Estimates for ideal, clean interfaces

Calculations on the cubic C (100)/monoclinic BiVO₄ (111̄) interface with ML-estimated r2SCAN+rVV10 yield a work of separation of 1.06 J/m².
Calculations on the TbTe (100)/ZnF₂ (100) interface with ML-estimated r2SCAN+rVV10 (remark: this method failed a lab check: work of separation) yield a work of separation of 1.15 J/m².
Calculations on the Pb (111)/Nb₄O₅ (101) interface with ML-estimated r2SCAN+rVV10 yield a work of separation of 1.27 J/m².
Calculations on the TcP₃ (100)/RbAlF₄ (100) interface with ML-estimated r2SCAN+rVV10 yield a work of separation of 0.45 J/m².
With ML-estimated r2SCAN+rVV10, we obtain for the ε-GaSe (0001)/SnTe (100) interface a work of separation of 0.27 J/m².
With ML-estimated r2SCAN+rVV10, we obtain for the AgCuS (010)/RbNdS₂ (101̄1) interface a work of separation of 0.51 J/m².
With ML-estimated r2SCAN+rVV10, we obtain for the YIr₂ (110)/Nb₃B₂ (110) interface a work of separation of 4.78 J/m².
Calculations on the In (110)/Al (110) interface with ML-estimated r2SCAN+rVV10 yield a work of separation of 1.21 J/m².